Surrogate-model predictions

At the ML-estimated r2SCAN+rVV10 level, the Fm-3m Pt(110)/Pnnm FeAs2(010) interface (remark: this method failed a lab check: work of separation) shows an interfacial work of separation of 2.82 J m-2. According to ML-estimated r2SCAN+rVV10, the Fm-3m HfN(100)/P4/mbm Hf3Si2(111) interface has an interfacial work of separation of 2.64 J m-2.